{"compound": "Ag1 Ba1 La1 S1 Te2", "space_group": "Cmcm", "system": "Br at the S position (BrS)", "method": "ML-DD-RSH-CAM", "remark": "further charges may be stable", "transition level ε(+/0) measured from the VBM [eV]": 1.80}
{"compound": "Al1 La3 O6", "space_group": "Cmc2₁", "system": "Ca at the Al position (CaAl)", "method": "ML-DFT-HSE06", "remark": "further charges may be stable", "transition level ε(+/0) measured from the VBM [eV]": 0.48}
{"compound": "Hf3 Lu4 O12", "space_group": "P1̄", "system": "F at the O position (FO)", "method": "ML-r2SCAN with HSE06 band edges", "remark": "further charges may be stable", "transition level ε(+/0) measured from the VBM [eV]": 5.34}
{"compound": "B4 Ba1 Bi2 O10", "space_group": "P2₁/c", "system": "La at the Ba position (LaBa)", "method": "ML-DD-RSH-CAM", "remark": "further charges may be stable", "transition level ε(+/0) measured from the VBM [eV]": 4.50}
{"compound": "Ag2ZnSnS4", "space_group": "I-4", "system": "Sn on Zn's site", "method": "ML-DD-RSH-CAM", "remark": "further charges may be stable", "transition level ε(+/0) measured from the VBM [eV]": 1.44}
{"compound": "Mg4 N4 Zr1", "space_group": "P1̄", "system": "Ce at the Zr position (CeZr)", "method": "ML-r2SCAN with HSE06 band edges", "remark": "further charges may be stable", "transition level ε(+/0) measured from the VBM [eV]": 0.61}
{"compound": "lead sulphide", "space_group": "Fm3̄m", "system": "Pm at the Pb position (PmPb)", "method": "ML-r2SCAN+rVV10 with HSE06 band edges", "remark": "further charges may be stable; 4f levels left out", "transition level ε(+/0) measured from the VBM [eV]": 0.78}
{"compound": "copper vanadium telluride", "space_group": "P4̄3m", "system": "Cr at the vanadium position (Cr_V)", "method": "ML-DD-RSH-CAM", "remark": "further charges may be stable", "transition level ε(+/0) measured from the VBM [eV]": 0.01}